Output of a DFT surrogate (not calculations)

Formula, Symmetry, Theory, Result
tetragonal CoRu3Ta4Y2, P-4m2, ML-r2SCAN meta-GGA, imaginary part of the interband dielectric function at 3 eV 19.3
hexagonal BrCl3In4Te4, P63mc, ML-r2SCAN+rVV10, cV(298 K) 0.250 J/(g K)